Estimated by a model fitted to DFT

1. zinc (0001) on top of hafnium silicate (100): ML-r2SCAN+rVV10 (remark: this method failed a lab check: a work of adhesion's change between two substrates) work of separation 0.5 J/m²
2. cadmium (0001) on top of lithium oxide (111): ML-r2SCAN+rVV10 (remark: this method failed a lab check: a work of adhesion's change between two substrates) work of separation 0.5 J/m²
3. Cmcm LaRh(010) on Pnma LaScO3(100): ML-r2SCAN+rVV10 (remark: this method failed a lab check: work of separation) work of separation 1.1 J/m²
4. P42/mnm MoO2(101) on I4/mmm Gd2BiO2(101): ML-r2SCAN+rVV10 work of separation 2 J/m²